K$_{4}$IrO$_{4}$ in C2/m
functional: ML-HSE06
clamped-ion dielectric permittivity ε(∞): 3.13

KLaGeS$_{4}$ in P2$_{1}$
functional: ML-HSE06
clamped-ion dielectric permittivity ε(∞): 4.38

ordered Mg$_{0.5}$Zn$_{0.5}$Te in I$\bar{4}$2d
functional: ML-HSEsol
clamped-ion dielectric permittivity ε(∞): 6.06

Zn$_{2}$FeO$_{4}$ in Pbca
functional: ML-r2SCAN
clamped-ion dielectric permittivity ε(∞): 8.1